Estimated by a model fitted to DFT

At the ML-r2SCAN+rVV10 level, Zr(0001) bonded to TaB(111) (remark: this method has passed no lab check, and failed one on pairs that react) shows a work of separation of 4.72 J/m2.
At the ML-r2SCAN+rVV10 level, ZrH$_{2}$(101) on Mg$_{3}$BN$_{3}$(10$\bar{1}$2) (remark: this method failed a lab check: work of separation) shows a work of separation of 1.94 J/m2.
At the ML-r2SCAN+rVV10 level, Cmcm ZrSi2(021) on Pm-3m ZrRu(110) shows a work of separation of 3.57 J/m2.
According to ML-r2SCAN+rVV10, ThNi$_{2}$(0001) on RbSmS$_{2}$(0001) (remark: this method failed a lab check: work of separation) has a work of separation of 0.49 J/m2.
At the ML-r2SCAN+rVV10 level, W$_{2}$C(111) on Mo(110) shows a work of separation of 5.07 J/m2.
At the ML-r2SCAN+rVV10 level, I41/amd YVO4(100) on P-6m2 InSe(0001) shows a work of separation of 0.28 J/m2.
At the ML-r2SCAN+rVV10 level, CaPtF$_{6}$(01$\bar{1}$2) on Ge(110) shows a work of separation of 0.82 J/m2.
According to ML-r2SCAN+rVV10, La(001) bonded to Ga-ended Ti$_{2}$GaC(0001) (remark: this method has passed no lab check, and failed one on pairs that react) has a work of separation of 2.42 J/m2.